Approximate values from a learned model for real and hypothetical materials (not calculations).

glassy Ge–As–Te (23 at.% Ge, 20 at.% As and 57 at.% Te) | ML-r2SCAN+rVV10 (remark: a learned potential made the glass) | density (d): 5.3 g/cm3
amorphous Si46Al25Na16Ge13 oxide | ML-r2SCAN+rVV10 (remark: a learned potential made the glass) | density (d): 2.7 g/cm3
glassy Ge–Sb–Se (15 at.% Ge, 24 at.% Sb and 61 at.% Se) | ML-r2SCAN+rVV10 (remark: a learned potential made the glass) | density (d): 4.8 g/cm3
glassy Sb–Te–S (34 at.% Sb, 44 at.% Te and 22 at.% S) | ML-r2SCAN+rVV10 (remark: a learned potential made the glass) | density (d): 5.3 g/cm3
non-crystalline W–Fe–Ge (67 at.% W, 17 at.% Fe and 16 at.% Ge) | ML-DFT-r2SCAN (remark: a learned potential made the glass) | density (d): 15.7 g/cm3
glassy Al0.6Mg0.4Ox | ML-r2SCAN+rVV10 (remark: a learned potential made the glass) | density (d): 3.0 g/cm3
amorphous Zr64Ni19Si17 oxide | ML-r2SCAN+rVV10 (remark: a learned potential made the glass) | density (d): 5.0 g/cm3
glassy Ge–Si–Te–S (33 at.% Ge, 18 at.% Si, 35 at.% Te and 14 at.% S) | ML-r2SCAN+rVV10 (remark: a learned potential made the glass) | density (d): 4.4 g/cm3